{"compound": "AsInTe6", "space_group": "C2/m, No. 12", "method": "ML-r²SCAN+rVV10", "ΔEf [eV per atom]": -0.05}
{"compound": "ZnLi2Br4", "space_group": "Fd-3m, No. 227", "method": "ML-r2SCAN meta-GGA", "clamped-ion permittivity ε∞ computed with the r2SCAN functional": 3.44}